1. a-HfO$_{2}$ with a NiV metal gate: ML-r2SCAN meta-GGA (remark: a learned potential made the glass; this method failed a lab check) effective work function of the metal on the dielectric 4.01 eV
2. PtGaSi$_{2}$ (Cmce, orthorhombic), neutral platinum vacancy, Pt-rich: ML-r2SCAN meta-GGA formation energy 2.92 eV
3. Hf$_{5}$Al$_{3}$ (P4/mmm, tetragonal): ML-r2SCAN+rVV10 estimated band gap E$_{g}$ 0.00 eV
4. Rb3TlS3 (C2/m): ML-r2SCAN+rVV10 m$_{h}$* 5.2 m_e